A fitted model's guesses (not calculations):

film of LiF(100) [Fm-3m] on BaHBr(001) [P4/nmm], fit 2 | ML-r²SCAN+rVV10 with HSE06 band edges | valence band offset of LiF with respect to BaHBr -3.21 eV
amorphous Si55N33B12 at 2.603 g/cm³ | ML-r²SCAN+rVV10 (remark: a learned potential made the glass) | Young's modulus E 169 GPa
Co<sub>4</sub>Sc<sub>5</sub> (I4/mmm) | ML-r2SCAN meta-GGA | bulk modulus B 87 GPa
amorphous SiO2/HfO2 with an oxide layer of 75% P and 25% Th | ML-r2SCAN meta-GGA (remark: a learned potential made the glass; this method failed a lab check; the HfO2 is largely crystalline) | threshold voltage shift ΔV<sub>th</sub> -0.512 V
Sr<sub>2</sub>NiPt<sub>2</sub> (Amm2) | ML-r2SCAN meta-GGA | bulk modulus B 74 GPa
LaNbO<sub>4</sub>(110) [C2/c] covered by CuScO<sub>2</sub>(11-22) [P6<sub>3</sub>/mmc] | ML-r²SCAN+rVV10 (remark: this method failed a lab check) | work of separation W<sub>sep</sub> 1.70 J/m2
La<sub>6</sub>Ga<sub>12</sub>Ir<sub>2</sub>PdAu<sub>9</sub> (Cmmm) | ML-r2SCAN meta-GGA | plasma energy ħω_p 3.57 eV
Ba<sub>2</sub>Ra<sub>3</sub>Sr<sub>5</sub>P<sub>5</sub>H<sub>5</sub> (P1) | ML-r2SCAN meta-GGA | electronic part of the relative permittivity at the r²SCAN level 6.41
U<sub>2</sub>Cu(SO<sub>4</sub>)<sub>2</sub>(FeO<sub>3</sub>)<sub>2</sub> (P-1), neutral point defect Va<sub>Cu</sub>, Cu-rich conditions | ML-r2SCAN meta-GGA | formation energy E<sub>f</sub> 1.00 eV
aluminium orthoborate (R-3c) | ML-HSE06, on the structure from r²SCAN+U | clamped-ion dielectric permittivity ε(∞) 2.98
a-In<sub>0.67</sub>Sn<sub>0.33</sub>O<sub>1.665</sub> | ML-r2SCAN meta-GGA (remark: a learned potential made the glass) | total dielectric constant (electronic + ionic) 15.8
interface of In<sub>0.75</sub>Al<sub>0.25</sub>As<sub>0.375</sub>P<sub>0.625</sub> with InAlAs (In content 25%) grown on AlAs(001) | ML-HSE06+SOC (remark: this method failed a lab check) | conduction band offset of In<sub>0.25</sub>Al<sub>0.75</sub>As with respect to In<sub>0.75</sub>Al<sub>0.25</sub>As<sub>0.375</sub>P<sub>0.625</sub> 0.21 eV
monolayer SnSe2 on AuAl2(111) | ML-r²SCAN+rVV10 | unrelaxed work of adhesion 2.40 J/m2
Cs<sub>3</sub>SbMo (P2<sub>1</sub>/c) | ML-r²SCAN+rVV10 | modulus of rigidity (G) 5.1 GPa
BaLa<sub>2</sub>ZnO<sub>5</sub> (I4/mcm), point defect F<sub>O</sub> | ML-HSE06 hybrid DFT (remark: further charges may be stable) | (0/+) CTL above the VBM 4.65 eV
ScHf<sub>3</sub>Be<sub>4</sub>Ga<sub>4</sub> (P-6m2) | ML-r2SCAN meta-GGA | bulk resistivity at room temperature 25.5 uOhm cm